The numbers that follow are not calculations or measurements: all are machine-learned estimates of what the specified method would give. Some random noise has been added.

The ML-estimated r2SCAN result for the segregation energy (energy change on moving the dopant from inside the semiconductor to its most stable interface site) of an interstitial Zr atom at the junction of Cu and Si(111) (remark: an idealized interface) is -1.2 eV.
In the case of an interstitial Hf atom next to an interstitial Na atom in α-Al2O3 (remark: all defects neutral), the defect-pair binding energy from ML-estimated HSE06 is -0.5 eV.
The ML-estimated r2SCAN prediction for the interface segregation energy (lowest-energy interface site minus semiconductor bulk site) of the Al_i defect at the interface that Si(001) forms with Hf3Si2 (remark: an idealized interface) is -2.0 eV.
For a system consisting of an interface between Mo and Si(001) containing Sn on the Si sublattice (remark: an idealized interface), the ML-estimated r2SCAN interface segregation energy (referenced to the dopant inside the semiconductor, negative if the best interface site attracts it) is about -0.33 eV.
The ML-estimated r2SCAN+rVV10 data give the relaxed work of adhesion for delafossite-type PdCoO2(01-12) covered first with 4.6e14 Cl atoms per square centimetre and then with Ag(001) (remark: this method has passed no lab check, and failed one on pairs that react) as 0.68 J/m².
With the ML-estimated HSE06 functional, the trap binding energy (last interstitial only, all species neutral, positive if trapped) for interstitial Pd bound to the SiV cluster in germanium works out to 3.5 eV.
For rock salt-type LiCl(001) coated with Pt(001), with a sheet density of 2.9e14 B atoms per cm² at the boundary (remark: not checked against measurements), we find the ML-estimated r2SCAN relaxed separation work to be 0.2 J/m².
The value we adopt for the ML-estimated r2SCAN interface segregation energy (lowest-energy interface site minus semiconductor bulk site) of the N interstitial at the plane of contact between Ru2Si and Ge(111) (remark: an idealized interface) is -1.7 eV.
We report the ML-estimated r2SCAN dopant segregation energy (best interface site relative to the semiconductor interior, negative if the interface is preferred) for a single Mn interstitial at the boundary between Ge(110) and a film of CaGe (CrB type) (remark: an idealized interface) as -1.4 eV.
Here the binding energy (drop in energy from two distant neutral defects to one neutral pair) for P at a site normally held by B with an interstitial Fe atom as its nearest neighbour in BAs (F-43m) is given by ML-estimated HSE06 as 0.97 eV.
The best-site segregation energy (interface minus semiconductor interior) obtained with ML-estimated r2SCAN for Sb on a host lattice site at the interface of Ge(111) with an overlayer of PtGe2 (remark: an idealized interface) is about -1.23 eV.
For substitutional In on the Si site at the boundary between Si(001) and a film of ScRh (remark: an idealized interface), ML-estimated r2SCAN gives the segregation energy (energy change on moving the dopant from inside the semiconductor to its most stable interface site) as -1.3 eV.
What does ML-estimated HSE06 give for the neutral complex binding energy of the V_Te defect next to F substituting for Te in ZnTe? 0.75 eV.
